Rough figures, taken from calculations and perturbed at random

Compound & Case & Theory & Remark & Result \\
\hline
wurtzite GaN & complex of substitutional Mn on the Ga site and interstitial Ga at nearest-neighbour separation & approximate HSE06 & Mn_Ga–Ga_i(+1) has rearranged away from the named sites; Mn_Ga–Ga_i(0) has rearranged away from the named sites; at or just beyond a band edge in HSE06 & energy of the +1/0 transition below the conduction band bottom 0.23 eV \\
beta-Ga2O3 & complex of the F_O substitutional defect and the V_Ga defect at nearest-neighbour separation & approximate HSE06 & - & E_C − ε(0/-1) 3.05 eV \\